Machine-learning estimates, not calculations

According to ML-estimated r2SCAN, Pd migration by the interstitial mechanism in BeO [P63mc] (wurtzite, charge 0) has a migration barrier of 0.67 eV. According to estimated r2SCAN, Ni(Co) diffusing via V(Co) in Co [P63/mmc] (hcp) has a hopping barrier for long-range diffusion of 0.81 eV. According to estimated HSE06, diffusing B interstitials, q = -1 in bixbyite In2O3 has a long-range migration barrier of 1.99 eV. At the surrogate r2SCAN level, the S_C–V_C complex in TiC [Fm-3m] (rock-salt) shows a migration barrier of 4.16 eV. According to ML-predicted HSE06, S_O + V_O complex, q = 0 in Sc2O3 (bixbyite) has an energy barrier for diffusion (excluding formation) of 3.18 eV. According to ML-predicted r2SCAN, mobile interstitial Fe carrying total charge 0 in cuprite Cu2O has a long-range migration barrier of 0.58 eV. According to surrogate r2SCAN, Nb migration by the vacancy mechanism in ZnSe [F-43m] (zinc-blende, on Zn's site, paired with a vacancy of Zn, charge +1) has an activation energy for migration of 1.74 eV. At the ML-r2SCAN level, N on interstitial sites with charge -3 in GeO2 (rutile) shows a migration enthalpy of 1.67 eV. At the ML-estimated r2SCAN level, diffusing Si interstitials carrying total charge +1 in zinc-blende CdTe shows a hopping barrier for long-range diffusion of 0.66 eV. At the estimated r2SCAN level, Mo(i)^+2 in garnet Y3Al5O12 shows a migration barrier of 1.24 eV. According to surrogate r2SCAN, the Mn_N-V_N pair in rock-salt TiN has a long-range migration barrier of 3.56 eV. According to ML-r2SCAN, Zr migration by the interstitial mechanism in Si [Fd-3m] (diamond-cubic, charge 0) has a migration barrier of 2.19 eV. At the surrogate r2SCAN level, vacancy-mediated Hf diffusion in ZrO2 [P42/nmc] (tetragonal, on Zr's site, paired with a vacancy of Zr, charge -4) shows a migration barrier of 3.25 eV. At the ML-HSE06 level, Sb atom at an interstitial site with charge +3 in wurtzite AlN shows a migration energy of 2 eV. At the surrogate HSE06 level, the Lu_Al–V_Al complex carrying total charge -3 in zinc-blende AlAs shows a migration enthalpy of 2.18 eV. According to ML-estimated r2SCAN, vacancy-mediated Se_N (V_N partner) in charge state +2 in BN (zinc-blende) has a rate-limiting migration barrier of 7.18 eV. At the surrogate r2SCAN level, interstitially diffusing Mo in the +2 charge state in ZnO [P63mc] (wurtzite) shows a migration barrier of 0.98 eV. At the ML-estimated r2SCAN level, Ga on interstitial sites carrying total charge +3 in LiTaO3 [R3c] (rhombohedral) shows a migration barrier of 1.76 eV. At the ML-DFT-r2SCAN level, diffusion of interstitial vanadium in rhombohedral yttrium oxyfluoride [R3̄m] (triply positive) shows a migration barrier of 1.93 eV. At the ML-predicted r2SCAN level, interstitially diffusing Lu with charge +1 in rock-salt MgO shows a migration barrier of 1.33 eV. At the ML-estimated r2SCAN level, the -2 state of Ti_C bound to a nearest-neighbour C vacancy in C [Fd-3m] (diamond-cubic) shows a hopping barrier for long-range diffusion of 8.32 eV. At the ML-HSE06 level, interstitial Al diffusion in HfO2 [P21/c] (monoclinic, charge +1) shows a kinetic barrier to long-range diffusion of 2.58 eV. At the estimated r2SCAN level, the +3 state of interstitial In in SiC (3C) shows a diffusion barrier of 3.01 eV. According to surrogate r2SCAN, S(Ni) diffusing via V(Ni) in NiSi (orthorhombic) has a diffusion barrier of 2.13 eV. At the ML-estimated r2SCAN level, diffusing Cr interstitials in the +3 charge state in HfZrO4 (ordered ferroelectric) shows a migration barrier of 2.61 eV. According to estimated r2SCAN, interstitially diffusing Hf [+4] in orthorhombic Si2N2O has a migration barrier of 1.52 eV. At the surrogate r2SCAN level, the -1 state of B interstitial in Y2O3 (bixbyite) shows a migration barrier of 1.83 eV. According to ML-r2SCAN, Ru on the Si site paired with a Si vacancy in C54 TiSi2 has a rate-limiting migration barrier of 1.46 eV. According to estimated r2SCAN, interstitial tin diffusion in GaSb [F-43m] (zinc-blende, charge +2) has a migration enthalpy of 1.14 eV. At the surrogate r2SCAN level, Ga interstitial in charge state +1 in ZnTe [F-43m] (zinc-blende) shows a migration barrier of 0.99 eV. According to estimated HSE06, As_int, q = +1 in LaAlO3 [R-3c] (rhombohedral) has an energy barrier for diffusion (excluding formation) of 1.38 eV. At the ML-estimated r2SCAN level, vacancy-mediated Na_Ag (V_Ag partner) in Ag (fcc) shows a rate-limiting migration barrier of 0.71 eV.